# Values estimated by a neural network for possibly hypothetical materials (not first-principles results)

Task: estimate the ML-r²SCAN with HSE06 band edges result for C on O's site in NaPO3 (P-1) (in the growth that favours it most) (remark: further charges may be stable).
Answer: formation energy at the VBM for charge state +2 -0.27 eV

Q: What does ML-r2SCAN meta-GGA give for HfSr<sub>2</sub>F<sub>8</sub> (C2/m)?
A: The hole DOS effective mass is 12.6 m₀.

Q: What does ML-r²SCAN+rVV10 give for C<sub>9</sub>H<sub>9</sub>FN<sub>2</sub>O (P-1)?
A: The predicted direct gap E<sub>g</sub>,dir with spin-orbit coupling included is 3.04 eV.

Q: What does ML-r2SCAN meta-GGA give for Ga<sub>4</sub>PtIr<sub>3</sub>Y<sub>2</sub> (P-4m2)?
A: The density of states at the Fermi level with spin-orbit coupling is 0.431 per eV per atom.